Estimated by a model fitted to DFT

At the ML-predicted r²SCAN+rVV10 level, Ba$_2$Nb$_5$O$_9$(001) [P4/mmm] on top of SiC(110) [F$\bar{4}$3m] (remark: this method failed a lab check: work of separation) shows a work of separation W$_{sep}$ of 2.01 J/m2.
According to ML-predicted r²SCAN+rVV10, NdTe(100) [Fm$\bar{3}$m] on top of Ag$_2$F(10$\bar{1}$0) [P$\bar{3}$m1] has a work of separation W$_{sep}$ of 1.95 J/m2.
According to ML-predicted r²SCAN+rVV10, Cmcm SrSn(111) on R-3m NaLuS2(10-14) (remark: this method failed a lab check: work of separation) has a work of separation W$_{sep}$ of 0.63 J/m2.
According to ML-predicted r²SCAN+rVV10, Y$_2$O$_3$(110) [Ia$\bar{3}$] on top of In$_2$O$_3$(110) [Ia$\bar{3}$] has a work of separation W$_{sep}$ of 2.79 J/m2.
According to ML-predicted r²SCAN+rVV10, LaTe(100) [Fm$\bar{3}$m] on top of Ti$_5$Al$_2$C$_3$(0001) [R$\bar{3}$m] has a work of separation W$_{sep}$ of 1.89 J/m2.
According to ML-predicted r²SCAN+rVV10, Nb$_4$N$_5$(100) [I4/m] on top of PtSb(10$\bar{1}$1) [P6$_3$/mmc] has a work of separation W$_{sep}$ of 2.04 J/m2.
At the ML-predicted r²SCAN+rVV10 level, Zr$_3$Te(110) [I$\bar{4}$] on top of ThO$_2$(110) [Fm$\bar{3}$m] (remark: this method failed a lab check: work of separation) shows a work of separation W$_{sep}$ of 1.81 J/m2.
At the ML-predicted r²SCAN+rVV10 level, ThOS(001) [P4/nmm] on top of PaOBr$_3$(10$\bar{1}$) [C2/m] shows a work of separation W$_{sep}$ of 0.32 J/m2.
According to ML-predicted r²SCAN+rVV10, Ti$_5$Si$_3$(10$\bar{1}$0) [P6$_3$/mcm] on top of Pb(111) [Fm$\bar{3}$m] has a work of separation W$_{sep}$ of 2.32 J/m2.
At the ML-predicted r²SCAN+rVV10 level, LaS(100) [Fm$\bar{3}$m] on top of B$_{13}$C$_2$(01$\bar{1}$5) [R$\bar{3}$m] shows a work of separation W$_{sep}$ of 2.89 J/m2.
At the ML-predicted r²SCAN+rVV10 level, ThCl$_4$(101) [I4$_1$/amd] on top of CdS(11$\bar{2}$0) [P6$_3$mc] shows a work of separation W$_{sep}$ of 0.23 J/m2.
At the ML-predicted r²SCAN+rVV10 level, P4/mmm TiAl(110) on P-3m1 MgI2(01-11) (remark: this method failed a lab check: work of separation) shows a work of separation W$_{sep}$ of 0.71 J/m2.
At the ML-predicted r²SCAN+rVV10 level, BaO(100) [Fm$\bar{3}$m] on top of CoCr$_2$O$_4$(100) [Fd$\bar{3}$m] shows a work of separation W$_{sep}$ of 1.21 J/m2.
According to ML-predicted r²SCAN+rVV10, Na(100) [Im$\bar{3}$m] on top of Ni$_3$Si(111) [Pm$\bar{3}$m] has a work of separation W$_{sep}$ of 1.43 J/m2.
According to ML-predicted r²SCAN+rVV10, ZrW$_2$(111) [Fd$\bar{3}$m] on top of Ca$_3$PN(110) [Pm$\bar{3}$m] (remark: this method failed a lab check: work of separation) has a work of separation W$_{sep}$ of 2.18 J/m2.
At the ML-predicted r²SCAN+rVV10 level, YbPd(110) [Pm$\bar{3}$m] on top of HfO$_2$(100) [Pca2$_1$] (remark: this method failed a lab check: work of separation) shows a work of separation W$_{sep}$ of 1.62 J/m2.